Machine-learning estimates (not first-principles results).

crystal & symmetry & theory & remark & estimated band gap [eV] \\
\hline
TiMnIr2 & Fm-3m & ML-DFT-r2SCAN & - & 0.00 \\
Ca2Tm3Zn6RuPt6 & Pmn21 & ML-DFT-r2SCAN & 4f levels left out & 0.00 \\